## C$_3$H$_{18}$ClYTaO$_{13}$P$_3$ in Cc, No. 9
ML-r2SCAN+rVV10 shifted to the HSE06 gap results
refractive index n (λ = 589 nm): 1.6

## Ac$_2$CdTl in Fm$\bar{3}$m, No. 225
ML-r²SCAN results
ε″ (interband, 2 eV): 21

## In$_3$Mg$_4$SnTi$_4$ in P4/nmm, No. 129
ML-r²SCAN results
theoretical density: 5.2 g cm⁻³

## Ag$_4$Mg$_3$Rh$_2$Sb in P31m, No. 157
ML-r²SCAN results
solar absorptance of an opaque sample: 39 %

## Al$_4$NbSc in F$\bar{4}$3m, No. 216
ML-r²SCAN results
Pugh's ratio B/G: 1.16

## Br$_6$PbRb$_4$ in R$\bar{3}$c, No. 167
ML-r2SCAN+rVV10 and r2SCAN results
conduction-band Fröhlich electron–phonon coupling constant: 7

## Ba$_7$O$_{48}$SrTa$_{16}$ in P$\bar{3}$1m, No. 162
ML-r²SCAN results
lattice contribution to the static dielectric constant: 13

## FeNa$_4$O$_6$Zr in C2, No. 5
ML-r2SCAN+U results
F$_{vib}$ including zero-point energy at 600 K: -60 meV atom⁻¹